Surrogate-model predictions for real and hypothetical materials

La2MgCo5B2 in P4/mbm by ML-r2SCAN → lead of parallel spins over the best other order -13 meV per magnetic atom
La2CuTiO6 in P-3m1 by ML-r2SCAN → lead of parallel spins over the best other order -7 meV per magnetic atom
Sr3CoAl3 in C2/m by ML-r2SCAN → lead of parallel spins over the best other order -18 meV per magnetic atom
GdPaS6 in Amm2 by ML-r2SCAN+U+rVV10 → lead of parallel spins over the best other order -4 meV per magnetic atom